LiNi6Pt [P-6m2] by ML-DFT (r2SCAN) -> elastic stiffness C44 67.3 GPa
Ru₉Al₃B₈ [P6̄2m] by ML-DFT (r2SCAN) -> elastic stiffness C44 135.2 GPa
Sr₅Ge₄ [C2/m] by ML-DFT (r2SCAN) -> elastic stiffness C44 27.8 GPa
Ba₆Mg₂In₉Cu₆ [I4/mmm] by ML-DFT (r2SCAN) -> elastic stiffness C44 17.9 GPa
Sc₆CuZn₅ [C2/m] by ML-DFT (r2SCAN) -> elastic stiffness C44 59.8 GPa
Co₂Cu₄Sb₃Pd₁₅ [I4/mmm] by ML-DFT (r2SCAN) -> elastic stiffness C44 73.9 GPa
La₂Ir₅Ge₂ [P4/mmm] by ML-DFT (r2SCAN) -> elastic stiffness C44 78.0 GPa
Re2Al [I4/mmm] by ML-DFT (r2SCAN) -> elastic stiffness C44 192.1 GPa
matlockite-type PbBrF by ML-r2SCAN+rVV10 -> elastic stiffness C44 17.0 GPa
ordered CrBr₁.₅Cl₁.₅ [R3] by ML-r2SCAN+U+rVV10 -> elastic stiffness C44 7.5 GPa
Y3Mg2VIr3 [R3m] by ML-DFT (r2SCAN) -> elastic stiffness C44 35.4 GPa
CoMnS₃ [R3c] by ML-DFT (r2SCAN) -> elastic stiffness C44 59.1 GPa